Surrogate-model predictions

Pm-3m LaCd(100) on Fm-3m TaC(100); estimated r2SCAN+rVV10; work of separation 2.06 J/m²
CsCl-type TbZn(110) on top of tetragonal CuAl₂(211); estimated r2SCAN+rVV10; work of separation 2.35 J/m²
hexagonal Ho(0001) on top of hexagonal YGa₂(0001); estimated r2SCAN+rVV10; work of separation 2.92 J/m²
Fd-3m LiGa(110) on Fddd RuGa2(010); estimated r2SCAN+rVV10 (remark: this method failed a lab check: work of separation); work of separation 2.12 J/m²